Estimated by a model fitted to DFT

| Compound | Space group | System | Theory | Result |
|---|---|---|---|---|
| alpha-quartz GeO2 | P3121 | S on O's site next to S on O's site | estimated HSE06 | stabilization energy of the pair in S_O(0) + S_O(+1) → S_O–S_O(+1) 0.87 eV |
| diamond-cubic Ge | Fd-3m | interstitial Mn atom next to interstitial Cl | ML-HSE06 | binding energy of the pair in charge state +2 0.56 eV |
| α-Al2O3 | R-3c | Cl atom occupying an O site next to a Na_i interstitial | ML-HSE06 | binding energy (positive if they attract) (Fermi level at the valence band's top) -0.17 eV |
| HfSiO4 | I41/amd | nearest-neighbour configuration of the Te-on-O substitution and Re occupying one Hf site | surrogate HSE06 | fixed-charge binding energy (q = +7) -2.67 eV |
| 2H-WSe2 | P63/mmc | Be on W's site next to Si on W's site | estimated HSE06 | neutral complex dissociation energy 0.62 eV |
| wurtzite GaN | - | Cd occupying one Ga site immediately neighbouring Cu on the Ga sublattice | ML-predicted HSE06 | E_B (neutral) 0.41 eV |
| α-quartz SiO2 | P3221 | interstitial Cu next to interstitial F | estimated HSE06 | binding energy associated with Cu_i(+1) + F_i(-1) → Cu_i–F_i(0) 1.45 eV |
| MgO | Fm-3m | Ge_Mg-Ti_Mg pair | surrogate HSE06 | binding energy of the +1 complex 0.35 eV |